- CaSn2O4 (calcium tin oxide) (Fddd): ML-r²SCAN+U bulk modulus 64 GPa
- SrMgGe2Te4 (P2/m): ML-r²SCAN+rVV10 mean electron mass 0.250 m_e